Ga2N (space group Fddd) was studied in ML-r2SCAN, where its resistivity ρ at 300 K equals 25 micro-ohm cm. The point defect Va_{S} in CCPS (space group P21/c) was studied in ML-DD-RSH-CAM (remark: further charges may be stable), where its acceptor ionization energy (0/-) equals 2.3 eV. The (0001) face of AlTi6O3 (space group P-3m1) was studied in ML-r2SCAN, where its surface energy per unit area equals 1.6 J m-2. The point defect O_{Te} in cadmium telluride (space group F-43m) was studied in ML-DD-RSH-CAM (remark: further charges may be stable), where its acceptor ionization energy (0/-) equals 1.8 eV.